| Formula | Space group | Theory | ε<sub>s</sub> |
|---|---|---|---|
| SLa<sub>2</sub>Ti<sub>4</sub>O<sub>12</sub> | Amm2, No. 38 | ML-HSE06 | 31.4 |
| Hg<sub>3</sub>Ge<sub>2</sub>Te<sub>3</sub>Au<sub>3</sub>F<sub>9</sub> | P-1, No. 2 | ML-r2SCAN+U and HSE06 | 12.7 |
| MnSb2Te4 | I-4 | ML-r2SCAN and r2SCAN+rVV10 | 41.7 |
| CoPo3O8 | Ia-3 | ML-HSEsol | 34.1 |
| LaGaN<sub>2</sub> | I-42d, No. 122 | ML-r2SCAN | 27.7 |
| CaMgTi<sub>2</sub>O<sub>6</sub> | C2/c, No. 15 | ML-r2SCAN | 11.2 |
| Ca<sub>4</sub>Ga<sub>7</sub>AlO<sub>16</sub> | Pmn2<sub>1</sub>, No. 31 | ML-r2SCAN | 13.1 |
| V<sub>2</sub>Se<sub>2</sub>O<sub>9</sub> | Fdd2, No. 43 | ML-HSE06 | 13.1 |